CsPbF3(100) grown on ZnFe2O4(100); ML-r2SCAN+rVV10 (remark: this method failed a lab check); interfacial work of separation 1.25 J m⁻²
orthorhombic Y3Ni4Ge2Si2 (Immm, orthorhombic); ML-r²SCAN; predicted bandgap 0.00 eV
Sn2Ge3As10O4 (P63/m), Ge vacancy, in the growth that favours it most; ML-r2SCAN+rVV10 with HSE06 band edges (remark: further charges may be stable); formation energy ΔEf with the Fermi level at the center of the bandgap 2.09 eV
cubic TiCoBi (F-43m, cubic); ML-HSE; high-frequency dielectric constant ε∞ 18.6
triclinic BaZn2Ni2S2O4 (P-1, triclinic); ML-r²SCAN; average lattice thermal conductivity κL at room temperature without isotope scattering (Boltzmann transport equation, r2SCAN) 1.97 W m-1 K-1
monoclinic ordered SnTe0.5S1.5 (Pm, monoclinic); ML-HSE; high-frequency dielectric constant ε∞ 8.1
Zn8Fe3I9O8F24 (C2/c); ML-r2SCAN+U; hole mass 6.7 m₀
tetragonal MnCdCu2O4 (I-42d, tetragonal); ML-r2SCAN+rVV10; predicted bandgap 0.09 eV
a-SiO2-B2O3-GeO2 (23.3 mol% GeO2 and 22.7 mol% B2O3, balance SiO2); ML-r2SCAN with HSE06's shift (remark: a learned potential made the glass; this method failed a lab check); predicted Tauc bandgap Eg 6.40 eV
tetragonal SrPdGa6 (101) (P4/mmm, tetragonal); ML-r²SCAN; workfunction 3.41 eV
orthorhombic SrSc3As4Pd4 (P2221, orthorhombic); ML-r²SCAN; predicted bandgap 0.00 eV
Pt(001)/LaAlO3(10−14) interface; ML-r2SCAN+rVV10 with HSE06 band edges; ΦBn 2.37 eV
a-Ca0.7Zr0.3OxNy (N/(N+O) = 0.55); ML-r2SCAN+rVV10 (remark: a learned potential made the glass); elastic modulus 79 GPa
a-As10Ga9S17Se64; an ML model of a learned potential; density (d) 3.92 g cm⁻³
a-ZrO2-Bi2O3-Al2O3 (20.7 mol% Bi2O3 and 12.7 mol% Al2O3, balance ZrO2); ML-r2SCAN+rVV10 (remark: a learned potential made the glass); ΔE_form -2.90 eV atom⁻¹
orthorhombic ordered Ba0.5Sr0.5Ga2O4 (110) (Imm2, orthorhombic), from the bulk band edges; ML-r²SCAN; ionization potential (IP) 6.79 eV
Nb8InMn4 (C2/m); ML-r²SCAN; electron-phonon resistivity at 300 K 88 μΩ cm
orthorhombic Pr10Cu7O22 (010) (Cmmm, orthorhombic); ML-r2SCAN+U+rVV10 (remark: 4f levels left out); ionization potential (IP) 6.12 eV
YZrO2N (Ibca); ML-r²SCAN; elastic shear modulus 84 GPa
MgB12C2 (C2/c); ML-r²SCAN; B0 230 GPa
tetragonal Te4Ir3RuO20 (P42/m, tetragonal); ML-r2SCAN+rVV10; formation enthalpy -0.95 eV atom⁻¹
amorphous La53Al47 oxynitride with 18% N; ML-r2SCAN with HSE06's shift (remark: a learned potential made the glass; this method failed a lab check); predicted Tauc bandgap Eg 3.99 eV
a-Ge22S18Sb45Te15; ML-r2SCAN+rVV10 (remark: a learned potential made the glass); ΔE_form 0.02 eV atom⁻¹
orthorhombic YAsO4 (yttrium arsenate) (Cmcm, orthorhombic), (112) slab; ML-r2SCAN+U; ionization potential (IP) 7.47 eV